Surrogate-model predictions

We ran estimated HSE06 on F on Sb's site next to interstitial Ni in zinc-blende GaSb (remark: shallow levels aren't counted) and found that its transition level above valence band (0/-2) is 0.59 eV.
We ran ML-estimated HSE06 on substitutional Sr on the Al sublattice paired with interstitial Fe in wurtzite AlN (remark: shallow levels aren't counted) and found that its transition level above valence band (+2/+1) is 1.04 eV.
We ran estimated HSE06 on the P_Hf-Sc_Hf pair in monoclinic HfO2 (remark: shallow levels aren't counted) and found that its +1/0 level, VBM-referenced is 0.59 eV.
We ran estimated HSE06 on one Cr atom in an interstitial position in the first coordination shell of In substituting for Zn in zinc-blende ZnTe (remark: shallow levels aren't counted) and found that its transition level above valence band (+2/+1) is 0.54 eV.
We ran ML-predicted HSE06 on the Ca_Si-C_i complex in α-quartz SiO2 (remark: shallow levels aren't counted) and found that its position of the -1/-2 level above the VBM is 6.05 eV.
We ran estimated HSE06 on substitutional Se on the S sublattice beside F replacing a S atom in 2H-MoS2 (P63/mmc) (remark: shallow levels aren't counted) and found that its (0/-1) level measured from the valence band maximum is 1.31 eV.
We ran surrogate HSE06 on a vacancy on the In sublattice with one Fe atom in place of a host Ga atom as its nearest neighbour in In0.5Ga0.5As, with In and Ga in alternate (001) planes (the real alloy is mostly random) (remark: shallow levels aren't counted) and found that its E(-1/-2) − E_VBM is 0.51 eV.
When a Cu_i interstitial beside F on the N site in wurtzite GaN is calculated with ML-estimated HSE06 (remark: shallow levels aren't counted), the transition level above valence band (+3/+1) is 1.63 eV.
When the nearest-neighbour pair of Sr substituting for La and Ba at a site normally held by La in hexagonal La2O3 (P-3m1) is calculated with ML-estimated HSE06 (remark: shallow levels aren't counted), the location of ε(0/-2) above the valence band edge is 0.87 eV.
We ran estimated HSE06 on a nearest-neighbor pair of a C_i interstitial and Se on the O site in C-type Y2O3 (remark: shallow levels aren't counted) and found that its -1/-2 level, VBM-referenced is 3.91 eV.
When Ag substituting for Ga and a single Ag atom replacing Ga on neighbouring sites in beta-Ga2O3 is calculated with ML-estimated HSE06 (remark: shallow levels aren't counted), the -1/-2 level, VBM-referenced is 1.95 eV.
When the Li_Al-Ti_Al pair in alpha-Al2O3 is calculated with estimated HSE06 (remark: shallow levels aren't counted), the thermodynamic -2/-3 level above the valence band is 7.37 eV.
When a Mo_Zn substitution paired with sulfur on the oxygen site in wurtzite ZnO (P63mc) is calculated with surrogate HSE06 (remark: shallow levels aren't counted), the E(+2/+1) − E_VBM is 1.75 eV.
When a carbon interstitial paired with a vanadium interstitial in diamond cubic silicon is calculated with ML-HSE06 (remark: shallow levels aren't counted), the (-1/0) charge transition level above the VBM is 1.06 eV.
We ran estimated HSE06 on F occupying one C site as a nearest neighbour of the Na_i defect in 4H-SiC (P63mc) (remark: shallow levels aren't counted) and found that its +4/+3 thermodynamic level (from VBM) is 0.34 eV.
When a N_C substitution beside Cl at a C site in diamond is calculated with estimated HSE06 (remark: shallow levels aren't counted), the transition level above valence band (+2/+1) is 1.88 eV.
We ran ML-predicted HSE06 on O at an interstitial site paired with the La-on-Zr substitution at nearest-neighbour distance in monoclinic ZrO2 (remark: shallow levels aren't counted) and found that its +1/-1 ionization level above the VBM is 1.29 eV.
We ran ML-predicted HSE06 on a chromium atom at an interstitial site paired with a potassium atom at an interstitial site in zinc-blende GaAs (remark: shallow levels aren't counted) and found that its ε(+2/+1) above the valence band maximum is 0.63 eV.
When Al on the Sn sublattice immediately neighbouring a single Mo atom replacing Sn in rutile SnO2 is calculated with ML-HSE06 (remark: shallow levels aren't counted), the location of ε(+1/0) above the valence band edge is 2.5 eV.
We ran surrogate HSE06 on a Cu interstitial paired with an O_i interstitial in B1 MgO (remark: shallow levels aren't counted) and found that its transition level above valence band (+2/+1) is 2.32 eV.
We ran ML-predicted HSE06 on As on O's site next to K on Ti's site in rutile TiO2 (P42/mnm) (remark: shallow levels aren't counted) and found that its location of ε(0/-2) above the valence band edge is 2.11 eV.
When Ca on the Zn site paired with a vacancy on the Zn site in InGaZnO4 (P2/m) (an ordered alloy) is calculated with ML-estimated HSE06 (remark: shallow levels aren't counted), the ε(+1/-2) − E_V is 1.25 eV.
When P on N's site next to interstitial vanadium (V, which isn't a vacancy) in β-Si3N4 (P63/m) is calculated with estimated DFT-HSE06 (remark: shallow levels aren't counted), the (-1/-2) double acceptor level above the valence band is 5.55 eV.
When the nearest-neighbour pair of Sn occupying one Al site and the V_As defect in zinc-blende AlAs (F-43m) is calculated with ML-estimated HSE06 (remark: shallow levels aren't counted), the ε(+2/0) referenced to the valence band edge is 0.95 eV.
We ran ML-predicted HSE06 on F on O's site next to Sb on Zr's site in HfZrO4 (Pc) (an ordered alloy) (remark: shallow levels aren't counted) and found that its ε(+2/0) referenced to the valence band edge is 3.64 eV.
We ran ML-predicted HSE06 on Sr on the La sublattice paired with the C_i defect at nearest-neighbour distance in rhombohedral LaAlO3 (remark: shallow levels aren't counted) and found that its location of ε(+3/0) above the valence band edge is 2.51 eV.
When P on Ge's site next to interstitial N in alpha-quartz GeO2 is calculated with surrogate HSE06 (remark: shallow levels aren't counted), the energy of the +2/+1 transition above the valence band top is 1.66 eV.
We ran ML-predicted HSE06 on Sc substituting for Ti next to a Cr interstitial in tetragonal SrTiO3 (I4/mcm) (remark: shallow levels aren't counted) and found that its position of the +2/+1 level above the VBM is 1.64 eV.
When Be on In's site next to Zr on In's site in bixbyite In2O3 (Ia-3) is calculated with ML-predicted HSE06 (remark: shallow levels aren't counted), the transition level above valence band (+2/+1) is 0.59 eV.
We ran surrogate HSE06 on the W_Sc-V_O pair in bixbyite Sc2O3 (remark: shallow levels aren't counted) and found that its +2/+1 charge-state transition energy above the VBM is 3.5 eV.